Estimates, from a fitted model

ML-estimated band gap [electron-volts]:
SnZr0.72Hf0.28Se3: 0.92
BiCoSe: 0.15
Al<sub>3</sub>TlTe<sub>5</sub>: 1.73
FeSnBTe4: 0.65
Cd<sub>0.05</sub>Zn<sub>0.95</sub>In<sub>2</sub>Se<sub>4</sub>: 1.83
Al<sub>1.24</sub>Co<sub>1.76</sub>O<sub>4</sub>: 2.89
BaLaAgSe<sub>2</sub>Te<sub>0.75</sub>S<sub>0.25</sub>: 1.93
Ca<sub>0.9</sub>Cu<sub>0.1</sub>O: 3.25
Ba<sub>8</sub>Sr(GaN<sub>2</sub>)<sub>6</sub>: 2.11
Ba<sub>2</sub>ZnS<sub>5</sub>: 2.76
Sr<sub>3</sub>ZnNb<sub>2</sub>O<sub>9</sub>: 3.83
KYSnTe4: 0.98
Cd<sub>3</sub>Ta<sub>2</sub>O<sub>8</sub>: 3.77
Ge<sub>0.08</sub>TePb<sub>0.92</sub>: 0.30
Mn<sub>3</sub>GdRhO<sub>6</sub>: 1.90
NiSn<sub>2</sub>Se<sub>3</sub>O<sub>9</sub>: 3.50
RbLi2SbS4: 2.74
Zn<sub>0.7</sub>S<sub>0.49</sub>Al<sub>0.3</sub>P<sub>0.51</sub>: 2.63
CsHgBiS<sub>3</sub>: 1.93
Rb<sub>2</sub>PdF<sub>4</sub>: 2.99
Cs<sub>2</sub>Cu<sub>0.25</sub>Ni<sub>0.75</sub>Br<sub>2</sub>O: 2.07
RbYb(SeO3)2: 3.42
Hg<sub>3</sub>Ge<sub>2</sub>Au<sub>2</sub>S<sub>8</sub>: 2.12
Cs<sub>2</sub>SnI<sub>4.91</sub>Cl<sub>1.09</sub>: 1.52
Yb<sub>0.035</sub>Te<sub>0.6</sub>PbSe<sub>0.35</sub>S<sub>0.015</sub>: 0.32
RbAgSe: 1.41
Na<sub>2</sub>HgGe<sub>2</sub>S<sub>6</sub>: 2.69
BeZnSn2As4: 0.98
BaK<sub>2</sub>SiS<sub>4</sub> (R3c, No. 161): 4.17
Cd<sub>0.18</sub>Ba<sub>2.82</sub>SiI<sub>2</sub>: 0.88
CrYS3: 1.04
Na2Ge2Hg3Se4.8S3.2: 2.27